Neural-network predictions:

We ran ML-r2SCAN meta-GGA on the (111) surface of Na4LiOsO6 (space group C2/m) and found that its E_surf is 0.59 J/m2.
We ran ML-HSE06 hybrid DFT on a-Sb₂₇Se₂₃Si₈Te₄₂ (remark: a learned potential made the glass) and found that its predicted Eg (without band tails) is 1.58 eV.